ML-r²SCAN predicts that Co12Mg2Si7 (space group P-6, no. 174) has a shear modulus of 86 GPa.